compound, functional, remark, barrier height for electrons going from the first layer to the second layer [eV]
"interface of Si1−xGex (x = 0.71875) with Si1−xGex (x = 0.34375), pseudomorphic on Si0.25Ge0.75(001)", ML-HSE06+SOC, this method failed a lab check, -0.38